Machine-learning estimates, not calculations

Crystal	Symmetry	System	Method	Remark	Result
hexagonal lanthanum(III) oxide	-	Al–Cu complex (Al_La–Cu_La)	ML-predicted hybrid DFT (HSE06)	-	E_b (Al_La[-1] + Cu_La[-2] + e⁻ -> (Al_La-Cu_La)[-4], positive if bound) 0.18 eV
ordered Hf0.5Zr0.5O2	Pc	La–Na complex (La_Hf–Na_Zr), an ordered alloy	estimated hybrid DFT (HSE06)	shallow levels aren't counted	(+1/0) defect level above the top of the valence band 0.61 eV
diamond cubic silicon	Fd-3m	Pd–N complex (Pd_Si–N_i)	ML-predicted hybrid DFT (HSE06)	-	E_b (neutral pair from neutral constituents, positive if bound) 1.4 eV
cuprite dicopper oxide	-	N–vacancy complex (N_O–V_Cu)	ML-estimated hybrid DFT (HSE06)	-	E_b (N_O[0] + V_Cu[0] -> (N_O-V_Cu)[0], positive if bound) 1 eV
zinc-blende indium(III) phosphide	F-43m	Ga–K complex (Ga_P–K_i)	ML-predicted hybrid DFT (HSE06)	shallow levels aren't counted	(+1/0) defect level above the top of the valence band 0.56 eV
MgO	Fm-3m	Fe migration by the interstitial mechanism, rock-salt, charge +1	ML-estimated hybrid DFT (HSE06)	-	migration barrier 0.41 eV
rutile germanium oxide	P42/mnm	Ge–Li complex (Ge_i–Li_i)	ML-predicted hybrid DFT (HSE06)	-	E_b (neutral pair from neutral constituents, positive if bound) 0.79 eV
diamond-cubic carbon	Fd-3m	Zn hopping between interstitial positions, charge state +2	ML-DFT (r2SCAN)	-	migration barrier 1.23 eV
monoclinic hafnium dioxide	-	Nb–Ni complex (Nb_Hf–Ni_Hf)	estimated hybrid DFT (HSE06)	-	E_b (Nb_Hf[+1] + Ni_Hf[0] -> (Nb_Hf-Ni_Hf)[+1], positive if bound) 0.15 eV
SnO2	P42/mnm	Sb migration by the interstitial mechanism, rutile, charge +1	surrogate DFT (r2SCAN)	-	migration barrier 0.92 eV
bixbyite indium sesquioxide	-	Be–P complex (Be_In–P_O)	surrogate hybrid DFT (HSE06)	-	E_b (Be_In[-1] + P_O[+1] -> (Be_In-P_O)[0], positive if bound) 1.73 eV
YF3	Pnma	Pd migration by the interstitial mechanism, orthorhombic, charge 0	ML-hybrid DFT (HSE06)	-	migration barrier 0.73 eV
beta-Si3N4	P63/m	Al on Si's site next to Ga on N's site	estimated hybrid DFT (HSE06)	-	E_b (Al_Si[-1] + Ga_N[-1] -> (Al_Si-Ga_N)[-2], positive if bound) -0.85 eV
monoclinic zirconium oxide	P21/c	Sr–Co complex (Sr_Zr–Co_i)	ML-estimated hybrid DFT (HSE06)	-	E_b (Sr_Zr[-2] + Co_i[+3] -> (Sr_Zr-Co_i)[+1], positive if bound) 1.72 eV
α-quartz silicon dioxide	P3221	Cd hopping between interstitial positions, charge state +2	ML-hybrid DFT (HSE06)	-	migration barrier 0.15 eV
bixbyite scandium(III) oxide	Ia-3	Br hopping between interstitial positions, charge state +1	ML-predicted DFT (r2SCAN)	-	migration barrier 1.53 eV
InGaZnO4	P2/m	Mn on Zn's site next to interstitial Zn, an ordered alloy	estimated hybrid DFT (HSE06)	-	E_b (Mn_Zn[0] + Zn_i[+2] -> (Mn_Zn-Zn_i)[+2], positive if bound) 0.47 eV
hexagonal boron nitride	-	C–Li complex (C_N–Li_i)	ML-predicted hybrid DFT (HSE06)	shallow levels aren't counted	(+1/0) defect level above the top of the valence band 0.85 eV
beta-gallia	-	S–Mn complex (S_O–Mn_i)	ML-estimated hybrid DFT (HSE06)	-	E_b (neutral pair from neutral constituents, positive if bound) 0.01 eV
wurtzite AlN	P63mc	C on Al's site next to interstitial H	ML-predicted hybrid DFT (HSE06)	-	E_b (C_Al[+1] + H_i[-1] -> (C_Al-H_i)[0], positive if bound) 2.92 eV
TiO2	I41/amd	Cl migration by the vacancy mechanism, anatase, on O's site, paired with a vacancy of O, charge +1	ML-predicted hybrid DFT (HSE06)	-	migration barrier 2.77 eV
4H-SiC	P63mc	Al on C's site next to Bi on Si's site	ML-hybrid DFT (HSE06)	shallow levels aren't counted	(+2/+1) defect level below the bottom of the conduction band 2.68 eV
ZnSe	F-43m	Br migration by the interstitial mechanism, zinc-blende, charge +1	surrogate DFT (r2SCAN)	-	migration barrier 0.68 eV
CdTe	F-43m	Ge migration by the interstitial mechanism, zinc-blende, charge +4	ML-estimated hybrid DFT (HSE06)	-	migration barrier 1.33 eV
zinc-blende ZnS	-	C–Ge complex (C_Zn–Ge_Zn)	ML-predicted hybrid DFT (HSE06)	-	E_b (Fermi level at the valence band maximum, positive if bound) -1.22 eV
bixbyite yttrium(III) oxide	-	Be–C complex (Be_Y–C_Y)	ML-hybrid DFT (HSE06)	-	E_b (Fermi level at the conduction band minimum, positive if bound) -0.35 eV
BAs	F-43m	Ge migration by the interstitial mechanism, zinc-blende, charge +1	ML-estimated DFT (r2SCAN)	-	migration barrier 1.77 eV
alpha-aluminium oxide	R-3c	Be–Zn complex (Be_Al–Zn_Al)	ML-hybrid DFT (HSE06)	-	E_b (neutral pair from neutral constituents, positive if bound) 0.56 eV
rhombohedral perovskite lanthanum aluminum oxide	-	In–Si complex (In_La–Si_La)	estimated hybrid DFT (HSE06)	-	E_b (In_La[0] + Si_La[+1] -> (In_La-Si_La)[+1], positive if bound) 0.31 eV
zinc-blende ZnTe	-	S–Na complex (S_Te–Na_i)	surrogate hybrid DFT (HSE06)	-	E_b (Fermi level at the conduction band minimum, positive if bound) 0.07 eV
diamond-cubic Ge	Fd-3m	Be on Ge's site next to O on Ge's site	estimated hybrid DFT (HSE06)	shallow levels aren't counted	(0/-1) defect level above the top of the valence band 0.66 eV
wurtzite GaN	P63mc	Sn on Ga's site next to interstitial Be	ML-predicted hybrid DFT (HSE06)	-	E_b (Sn_Ga[+1] + Be_i[+2] -> (Sn_Ga-Be_i)[+3], positive if bound) -1.06 eV